According to ML-r²SCAN with HSE06 band edges, Fe on Rh's site in NaRhO2 (space group R-3m) (remark: further charges may be stable) has an E(+1/0) - E_VBM of 0.71 eV.

At the ML-DFT-r2SCAN level, the (012) surface of VO2 (space group Pnma) shows a work function Φ of 5.86 eV.

According to ML-DFT-r2SCAN, the (110) surface of SrBeO2 (space group I-42d) has an ionization energy of 4.30 eV.

According to ML-r²SCAN+rVV10, Pr and S on each other's sites in PrMo6S8 (space group R-3) (charge: 0) has a swap energy ΔE_swap for two nearby atoms of 6.58 eV.

At the ML-r²SCAN on a learned potential's paths level, interstitial platinum (Pt_i) diffusion in face-centered cubic platinum (path: the easiest) shows an Em of 0.68 eV.

According to ML-r²SCAN+rVV10, amorphous (Al0.84Y0.16)2O3 (remark: a learned potential made the glass) has a density (d) of 3.54 g/cm^3.

At the ML-r²SCAN with HSE06 band edges level, the Ge(001)/CuS interface (remark: this method failed a lab check) shows a barrier height ΦBn of 0.47 eV.

According to ML-DFT-r2SCAN, the a-SiO2/Bi3Sr interface (remark: a learned potential made the glass) has an unrelaxed work of adhesion of 0.88 J m⁻².

At the ML-r²SCAN+rVV10 with HSE06 band edges level, the TiTe2/α-In2Se3 monolayer (octahedral In down) contact (remark: this method failed a lab check) shows a barrier height ΦBn of -0.12 eV.

According to ML-r²SCAN+rVV10, I4/mmm TiAl3(001) on P4mm PbTiO3(100) (remark: this method failed a lab check) has an interface separation energy of 2.38 J m⁻².

According to ML-r²SCAN with HSE06 band edges, the SiGe(110)/IrSn2 interface (remark: this method failed a lab check) has a barrier height ΦBn of 0.81 eV.

According to ML-r²SCAN+rVV10, C8H10KNO6S (space group P-1) has an E_f of -0.60 eV/atom.

At the ML-DFT-r2SCAN level, Sb as a dilute alloying solute in fcc copper shows a solution energy relative to the elemental solute of 0.85 eV.

At the ML-DFT-r2SCAN level, ErRh3Be2 (space group Imma) shows a modulus of rigidity of 67 GPa.

According to ML-r²SCAN+rVV10, BL VSe2I2 (remark: this method failed a lab check) has a separation work of 0.230 J m⁻².

According to ML-r²SCAN+rVV10 with HSE06 band edges, a Cr(110) coating on Sb2O3(100) (valentinite type) has a barrier height ΦBn of 1.03 eV.

According to ML-BEEF-vdW, LiPdTi (space group P4/nmm) has an E_f of -0.38 eV/atom.

At the ML-HSE06 + SOC level, the AlAs0.875P0.125/In0.1875Al0.8125P heterojunction grown on InP(001) (remark: this method failed a lab check) shows a ΔEc (In0.1875Al0.8125P relative to AlAs0.875P0.125) of -0.14 eV.

According to ML-r²SCAN with HSE06 band edges, the ZnO(0001)/MgEr interface (remark: this method failed a lab check; 4f levels left out) has a barrier height ΦBn of -0.07 eV.

At the ML-r²SCAN+rVV10 level, Sn(100) on TiAl-ended Ti3AlN(001) (antiperovskite structure) (remark: this method failed a lab check) shows a work of interfacial separation per unit area of 2.13 J m⁻².

At the ML-DFT-r2SCAN level, Ag6Ge3K8Li2O12S2 (space group Fddd) (remark: without LO-TO splitting) shows a highest optical phonon frequency at Γ of 765 cm-1.

According to ML-r²SCAN+rVV10, a TiN(001) coating on V-terminated V3Si(111) (A15 type) (remark: this method failed a lab check) has a work of interfacial separation per unit area of 2.79 J m⁻².

According to ML-DFT-r2SCAN, the (11-20) facet of Ga7P6 (space group R3m) has a γ_surf of 0.74 J m⁻².

At the ML-r²SCAN+rVV10 with HSE06 band edges level, a P6_3/mmc Ti2GaN(0001)/Fdd2 Sr3As4(010) stack (remark: this method failed a lab check) shows a barrier height ΦBn of 0.43 eV.